Machine-learning estimates, not calculations

monoclinic ZrO2, P on Zr's site next to interstitial O | ML-estimated HSE06 (remark: shallow levels aren't counted) | energy of the +3/+2 transition above the valence band top: 0.84 eV
α-quartz SiO2 [P3221], one Na atom in an interstitial position immediately neighbouring an extra C atom between lattice sites | ML-HSE06 (remark: shallow levels aren't counted) | transition level above valence band (+3/+2): 1.12 eV
HfO2 [Pca21], Hf monovacancy paired with B substituting for Hf at nearest-neighbour distance | ML-estimated HSE06 (remark: shallow levels aren't counted) | -1/-2 charge-state transition energy above the VBM: 1.9 eV
rhombohedral LaAlO3, Mg at a site normally held by La in the first coordination shell of an interstitial H atom | ML-estimated HSE06 (remark: shallow levels aren't counted) | 0/-2 ionization level above the VBM: 4.64 eV
zircon-type HfSiO4, complex of substitutional aluminum on the hafnium sublattice and yttrium on the silicon site | surrogate HSE06 (remark: shallow levels aren't counted) | -1/-2 thermodynamic level (from VBM): 1.98 eV
orthorhombic Si2N2O, Sn_Si-H_i complex | ML-estimated HSE06 (remark: shallow levels aren't counted) | ε(-1/-3) above the valence band maximum: 6.07 eV
α-Al2O3 [R-3c], Fe_Al-C_i pair | estimated HSE06 (remark: shallow levels aren't counted) | +1/0 ionization level above the VBM: 3.5 eV
cubic Sc2O3, Li at a site normally held by Sc as a nearest neighbour of Ga on the Sc sublattice | ML-predicted HSE06 (remark: shallow levels aren't counted) | ε(0/-2) referenced to the valence band edge: 1.33 eV
HfZrO4 [Pc], substitutional Ti on the Zr sublattice beside Fe replacing a Zr atom, an ordered alloy | surrogate HSE06 (remark: shallow levels aren't counted) | E(-3/-4) − E_VBM: 5.37 eV
zincite (ZnO), Zn vacancy and Zn at a site normally held by O side by side | ML-predicted HSE06 (remark: shallow levels aren't counted) | transition level for +3/+2 relative to the VBM: 0.74 eV
alpha-quartz GeO2 [P3121], Y on Ge's site next to Zn on Ge's site | ML-estimated HSE06 (remark: shallow levels aren't counted) | +1/0 level relative to the VBM: 1.45 eV
silicon, interstitial Li in the first coordination shell of Se occupying one Si site | surrogate HSE06 (remark: shallow levels aren't counted) | position of the +1/0 level above the VBM: 1.09 eV
diamond, Na_i interstitial beside lutetium on the carbon site | ML-estimated HSE06 (remark: shallow levels aren't counted) | ε(+1/0) referenced to the valence band edge: 1.81 eV
tetragonal SrTiO3, Al on Ti's site next to Ge on Ti's site | ML-estimated HSE06 (remark: shallow levels aren't counted) | transition level for +1/-1 relative to the VBM: 0.43 eV
zinc-blende GaAs, Fe_Ga-Lu_Ga complex | ML-HSE06 (remark: shallow levels aren't counted) | transition level above valence band (0/-1): 0.51 eV
monoclinic Ga2O3, C on O's site next to interstitial Mn | surrogate HSE06 (remark: shallow levels aren't counted) | position of the +5/+3 level above the VBM: 1.56 eV